# Output of a DFT surrogate for possibly hypothetical materials (not calculations)

| Crystal | Symmetry | Case | Method | Remark | Result |
|---|---|---|---|---|---|
| MgNi2Si2 | P-3m1 | - | ML-r2SCAN meta-GGA | - | formation energy -0.4 eV atom⁻¹ |
| (GeO$_2$)$_{0.795}$(Nb$_2$O$_5$)$_{0.175}$(Bi$_2$O$_3$)$_{0.03}$ glass | - | - | ML-r2SCAN meta-GGA | a learned potential made the glass | static relative permittivity ε$_r$ 9 |
| cubic LaTe(100)/AlYAs$_2$(100) [P-4m2] [zincblende (110)] stack | - | - | ML-r2SCAN+rVV10 with HSE06 band edges | this method failed a lab check | Schottky barrier to the conduction band 0.3 eV |
| Co4 Li3 Ni1 O16 P4 | P-1, triclinic | (001) face, from the bulk band edges | ML-r2SCAN+U | - | ionisation energy 6.5 eV |
| Zn$_3$V/amorphous Al$_2$O$_3$ interface | - | - | ML-r2SCAN meta-GGA | a learned potential made the glass | unrelaxed W$_{sep}$ 0.8 J/m2 |
| CuHgPCl | P21/c | - | ML-r2SCAN+rVV10 | - | average electron effective mass 0.5 m_0 |
| SnO$_2$(100)/La(111) interface | - | - | ML-r2SCAN+rVV10 | this method failed a lab check | interfacial work of separation 4.0 J/m2 |
| Al1 H5 Ra1 | Pna2$_1$, orthorhombic | $\mathrm{V_{H}}$ defect | ML-HSE06 hybrid DFT | further charges may be stable | E(+/0) - E$_{VBM}$ 2.8 eV |
| PtSiSb | Pbca | O on Sb's site | ML-r2SCAN with HSE06 band edges | further charges may be stable | E(+/0) - E$_{VBM}$ 0.1 eV |
| Pt2 Rh1 Si3 | R-3c, rhombohedral | - | ML-r2SCAN meta-GGA | - | formation energy -0.6 eV atom⁻¹ |
| B6 Be1 C3 Ge1 P4 | P1, triclinic | - | ML-r2SCAN+rVV10 | - | predicted band gap 1.0 eV |
| Al2 Be2 Cu1 | R-3m, rhombohedral | - | ML-r2SCAN meta-GGA | - | plasma frequency ω$_p$ 7.0 eV |
| interface of β-(Al$_{0.75}$Ga$_{0.25}$)$_2$O$_3$ with β-(Al$_{0.625}$Ga$_{0.375}$)$_2$O$_3$, pseudomorphic on β-Ga$_2$O$_3$(−201) | - | - | an ML model of a dielectric-dependent hybrid + SOC | this method failed a lab check | valence band lineup (β-Al$_{1.5}$Ga$_{0.5}$O$_3$ measured from β-Al$_{1.25}$Ga$_{0.75}$O$_3$) -0.1 eV |
| Al2Ga21BiO36 | Cm | - | ML-HSE06 hybrid DFT | - | predicted band gap 3.5 eV |
| Ca3 Ge2 Zn9 | Immm, orthorhombic | (100) face | ML-r2SCAN meta-GGA | - | E$_{surf}$ 0.9 J/m2 |
| amorphous Ti59Bi41 oxide | - | - | ML-r2SCAN+rVV10 | a learned potential made the glass | density 6.3 g/cc |